# Estimates from a network trained on simulations for possibly hypothetical materials (not simulated directly)

Q: What does ML-r2SCAN+rVV10 give for monolayer WSi2N4 on Pt(100)?
A: The unrelaxed work of separation is 0.59 J/m².

Task: estimate the ML-r2SCAN+rVV10 result for NiAl(110)/1L MoSi2N4.
Answer: unrelaxed work of separation 0.33 J/m²